Machine-learning estimates, not calculations

hexagonal Ru (0001)/orthorhombic CaH2 (100) interface by ML-r2SCAN+rVV10 (remark: this method failed a lab check: work of separation) => work of separation 2.3 J/m2
tetragonal MnAl (201)/tetragonal TiAl (101) interface by ML-r2SCAN+rVV10 => work of separation 3.34 J/m2